Rough figures, taken from calculations and perturbed at random

approximate HSE06 run on HfO4Zr (#7), C–C defect pair (C_{O}–C_{O}), chemically ordered alloy (remark: the host may rearrange around C_O–C_O(+8); C_O–C_O(+8) may not be converged; the host may rearrange around C_O(+4); a level of C_O–C_O may be missing) finished: binding energy (positive if they attract) (C_O(+4) + C_O(+4) → C_O–C_O(+8)) = -0.62 eV
approximate HSE06 run on m-HfO2, F–C defect pair (F_{i}–C_{O}) (remark: C_O–F_i can rearrange into a lower defect; the host may rearrange around F_i(0); F_i can rearrange into a lower defect) finished: binding energy (positive if they attract) (between neutral defects) = 3.48 eV